Surrogate-model predictions

crystal  functional  remark  work of separation per unit area [J/m2]
monoclinic LaNbO4 (22-1) deposited on cubic Li2Te (111)  ML-predicted r2SCAN+rVV10  -  0.8
cubic TiRu (100) deposited on hexagonal Sm (0001)  ML-predicted r2SCAN+rVV10  -  4
cubic Mo3Ga (110) deposited on cubic Rb2Te (110)  ML-predicted r2SCAN+rVV10  this method failed a lab check: work of separation  1
α-Ta (110) deposited on rhombohedral NaScO2 (10-14)  ML-predicted r2SCAN+rVV10  this method failed a lab check: work of separation  1
cubic ZnSe (110) deposited on cubic SrS (100)  ML-predicted r2SCAN+rVV10  -  0.3
hexagonal Ru (0001) deposited on cubic BaZrO3 (110)  ML-predicted r2SCAN+rVV10  this method failed a lab check: work of separation  1.6
cubic Laves phase PrPt2 (100) deposited on cubic SnF3 (100)  ML-predicted r2SCAN+rVV10  this method failed a lab check: work of separation  2.7
cubic CaS (100) deposited on monoclinic NdS2 (100)  ML-predicted r2SCAN+rVV10  -  1.1
trigonal Co2AlSi2 (0001) deposited on orthorhombic YSi (010)  ML-predicted r2SCAN+rVV10  -  2.2
orthorhombic ZrGe2 (001) deposited on trigonal Sb2Te (0001)  ML-predicted r2SCAN+rVV10  -  0.7
F-43m GaP(100) on P63/mmc MoS2(0001)  ML-predicted r2SCAN+rVV10  -  0.3
I41md NbP(101) on Pm-3m SrMg(110)  ML-predicted r2SCAN+rVV10  -  2.5
F-43m AgI(110) on I4/mmm Sm2O2Te(102)  ML-predicted r2SCAN+rVV10  -  0.5
hexagonal Pd2Si (10-10) deposited on tetragonal Zr2Ni (101)  ML-predicted r2SCAN+rVV10  -  3.9
rhombohedral PdCoO2 (0001) deposited on cubic SrSe (100)  ML-predicted r2SCAN+rVV10  this method failed a lab check: work of separation  1.8
D03 LaMg3 (111) deposited on hexagonal Hf (0001)  ML-predicted r2SCAN+rVV10  -  2.5